La₃Ni₂Pt₇ (R3̄m, #166) was studied in ML-r²SCAN, where its Im ε_inter at ħω = 1.5 eV equals 34.9. Within ML-r²SCAN, CoNi₂Te₂Se₅ (R3̄m, #166) is found to have an Im ε_inter at ħω = 1.5 eV of 25.1. Ru₃CuN (Pm3̄m, #221) was studied in ML-r²SCAN, where its Im ε_inter at ħω = 1.5 eV equals 39.9. Nb₃V₈Pt (P6̄m2, #187) was studied in ML-r²SCAN, where its Im ε_inter at ħω = 1.5 eV equals 42.4. ZrPt₃Ga₇ (P3m1, #156) was studied in ML-r²SCAN, where its Im ε_inter at ħω = 1.5 eV equals 24.5. Within ML-r²SCAN, Sr₂Pt₃Au (R3̄m, #166) is found to have an Im ε_inter at ħω = 1.5 eV of 26.7. Within ML-r²SCAN, Zn₅Ga₄ (C2/m, #12) is found to have an Im ε_inter at ħω = 1.5 eV of 42.6. WOs₄Sc₃ (R3̄m, #166) was studied in ML-r²SCAN, where its Im ε_inter at ħω = 1.5 eV equals 25.0. Yb₂Ge (P6₃/mmc, #194) was studied in ML-r²SCAN, where its Im ε_inter at ħω = 1.5 eV equals 15.2. Rh₂PdSn (I4/mmm, #139) was studied in ML-r²SCAN, where its Im ε_inter at ħω = 1.5 eV equals 29.3. La₄Zr₃Ir₂ (P4̄m2, #115) was studied in ML-r²SCAN, where its Im ε_inter at ħω = 1.5 eV equals 29.1. Within ML-r²SCAN, Co₂RhIr₂ (P3̄m1, #164) is found to have an Im ε_inter at ħω = 1.5 eV of 47.2.